At the ML-r2SCAN level, MgZnSi2N4 (space group Pc) shows a predicted V(∂E_g^dir/∂V) of -8.4 eV.
According to ML-r2SCAN+rVV10 with HSE06 band edges, Ag on W's site in Pb2W3O8 (space group C2/m) (remark: further charges may be stable) has a donor ionization energy (+/0) of 1.7 eV.